| Formula | Space group | Functional | Cohesive energy with SOC [eV per atom] |
|---|---|---|---|
| Br1 Cl1 H4 I2 O4 Sr4 | No. 148 | ML-r²SCAN | 4.14 |